# Properties predicted by machine learning (not calculations)

At the ML-DFT (PBEsol) level, Th4PS3 [Pm-3m] shows a shear modulus of 47.2 GPa. According to ML-hybrid DFT (HSE06), K4PbCl6 [R-3c] has an electronic permittivity of 2.68.